Machine-learning estimates, not calculations

We ran ML-predicted r2SCAN meta-GGA on Au hopping between interstitial positions in zirconia (#137) (tetragonal, q = -1) and found that its migration barrier is 1.32 eV.
We ran estimated HSE06 hybrid DFT on a Fe–Lu defect pair (FeLa–LuLa) in hexagonal lanthanum oxide (#164) and found that its complex binding energy ((Fe_La–Lu_La)⁻ from Fe_La⁻ + Lu_La⁰, positive = bound) is 0.13 eV.
When the W–vacancy pair moving on the Ge sublattice in germanium dioxide (#136) (rutile, q = -2) is calculated with ML-estimated r2SCAN meta-GGA, the migration barrier is 3.37 eV.
When the Cl–vacancy pair moving on the Ta sublattice in tantalum carbide (#225) (rock-salt) is calculated with surrogate r2SCAN meta-GGA, the migration barrier is 4.72 eV.
When a B–Mn defect pair (B_C–Mnᵢ) in diamond (carbon) is calculated with ML-predicted HSE06 hybrid DFT, the complex binding energy ((B_C–Mnᵢ)⁰ from B_C⁻ + Mnᵢ⁺, positive = bound) is 1.59 eV.
When a Ga–vacancy defect pair (GaCa–VCa) in calcium fluoride (#225) is calculated with estimated HSE06 hybrid DFT, the complex binding energy ((Ga_Ca–V_Ca)⁻ from Ga_Ca⁺ + V_Ca²⁻, positive = bound) is 1.03 eV.
When a F–Te defect pair (FO–TeO) in IGZO (#10) (ordered alloy) is calculated with ML-predicted HSE06 hybrid DFT, the complex binding energy (E_F at midgap, positive = bound) is 0.3 eV.
We ran estimated HSE06 hybrid DFT on a Ca–Re defect pair (CaSi–ReSi) in α-quartz silica and found that its complex binding energy (E_F at the CBM, positive = bound) is -0.99 eV.